Estimated by a model fitted to DFT

## Al2O3, W_i^+1, θ-phase
ML-predicted r2SCAN results
migration energy: 0.81 eV

## HfO2 (P21/c), B migration by the interstitial mechanism, monoclinic, charge -1
ML-r2SCAN results
migration energy: 1.81 eV

## SiC (F-43m), vacancy-assisted Y on C sites (with V_C), q = +3, 3C
ML-HSE06 results
kinetic barrier to long-range diffusion: 5.42 eV

## ZrO2 (P21/c), vanadium migration by the interstitial mechanism, monoclinic, charge +1
estimated r²SCAN results
migration barrier: 2.56 eV